# Properties predicted by machine learning for known or invented materials (not simulated directly)

Formula; Symmetry; Functional; Predicted absorption onset energy minus bandgap [eV]
monoclinic Ba6Cu3Ni4Te5Mo2O30; P2_1; ML-r²SCAN shifted to the HSE06 gap; 0.117
rhombohedral BiSrO3; R3; ML-r²SCAN shifted to the HSE06 gap; 0.197
monoclinic Sr2BaTi3O9; Pm; ML-r²SCAN shifted to the HSE06 gap; 0.430
monoclinic Rb2GeO2S; C2/m; ML-r²SCAN+rVV10 shifted to the HSE06 gap; 0.339